Machine-learning estimates, not calculations

Within surrogate HSE06, C on O's site next to interstitial Be in m-HfO2 (remark: shallow levels aren't counted) is found to have a transition level above valence band (+2/0) of 2.32 eV.